Surrogate-model predictions

| Formula | Space group | System | Method | Result |
|---|---|---|---|---|
| HfO2 | Pca21 | Br on O's site next to C on O's site | surrogate HSE06 hybrid DFT | binding energy (positive if they attract) (Br_O(+1) + C_O(+2) → Br_O–C_O(+3)) 0.44 eV |
| 4H-CSi | P6₃mc, No. 186 | Ti atom occupying a Si lattice site adjacent to a Cl atom occupying a C lattice site | estimated HSE06 hybrid DFT | binding energy (positive if they attract) (Cl_C(-1) + Ti_Si(0) → Cl_C–Ti_Si(-1)) 1.51 eV |
| cubic AsGa | - | Y atom occupying a Ga lattice site adjacent to a Mn atom occupying a Ga lattice site | ML-HSE06 hybrid DFT | binding energy (positive if they attract) (Mn_Ga(+1) + Y_Ga(0) → Mn_Ga–Y_Ga(+1)) 0.12 eV |
| 2H-MoS₂ | - | interstitial H adjacent to interstitial C | ML-predicted HSE06 hybrid DFT | binding energy (positive if they attract) (C_i(0) + H_i(+1) → C_i–H_i(+1)) 2.05 eV |
| α-Al₂O₃ | - | interstitial K adjacent to a Ge atom occupying an Al lattice site | ML-estimated HSE06 hybrid DFT | binding energy (positive if they attract) (Ge_Al(-1) + K_i(+1) → Ge_Al–K_i(0)) 0.88 eV |
| wurtzite OZn | - | Na atom occupying a Zn lattice site adjacent to a Mo atom occupying a Zn lattice site | estimated HSE06 hybrid DFT | binding energy (positive if they attract) (between neutral defects) 3.08 eV |
| tungstenite (S₂W) | P6₃/mmc, No. 194 | Se atom occupying a S lattice site adjacent to a Mn atom occupying a W lattice site | ML-estimated HSE06 hybrid DFT | binding energy (positive if they attract) (between neutral defects) -0.01 eV |
| diamond cubic Si | Fd-3m | Ga on Si's site next to Pd on Si's site | ML-HSE06 hybrid DFT | binding energy (positive if they attract) (Ga_Si(-1) + Pd_Si(0) → Ga_Si–Pd_Si(-1)) 0.38 eV |